A fitted model's guesses for known or invented materials:

Formula; Symmetry; System; Theory; Result
RaSnO3; P63/mmc; (21-30) surface, from the bulk band edges; ML-HSE06; electron affinity 2.8 eV
cubic Ti6PdSi; Pm-3, no. 200; -; ML-r²SCAN; sunlight absorbed by an opaque piece 34 %
orthorhombic Y2PtSn4; Amm2, no. 38; -; ML-r²SCAN; lowest plasmon 14 eV
rhombohedral Nd(HCO2)3; R3m, no. 160; -; ML-r²SCAN; highest polar longitudinal frequency 3062 cm-1